Machine-learning estimates for materials that may not exist:

MoMnCoO6 in P-31c, #163
functional: ML-r2SCAN+U
maximum phonon wavenumber: 776 cm⁻¹

TaB(111)/Tl(0001) interface
functional: ML-r2SCAN+rVV10
remark: this method failed a lab check
Young–Dupré contact angle: 0 deg

Mo2Pd2PtW2 in R-3m
functional: ML-r²SCAN
Young's modulus: 264 GPa

PaCe6O12 in R-3, #148
functional: ML-r²SCAN
volume-specific absorption cross-section σ_abs/V of a small sphere in H₂O (700–1350 nm): 1.53 μm²/μm³

B-terminated Mo2B(001)/Pt(111) interface
functional: ML-r2SCAN+rVV10
remark: this method failed a lab check
metal–substrate work of adhesion Wa (not exceeding 2σ_metal): 4.23 J/m²

PaRbKBr6 in Aem2, #39
functional: ML-r2SCAN+rVV10
equivalent Debye temperature for the first phonon frequency moment: 167 K

Zn2NbHf in P4/mmm, #123
functional: ML-r²SCAN
ratio of bulk to shear moduli (K/G): 2.52

Ba2Mg3Ga4 in Cm
functional: ML-r²SCAN
imaginary part of the interband dielectric function at 3 eV: 14.2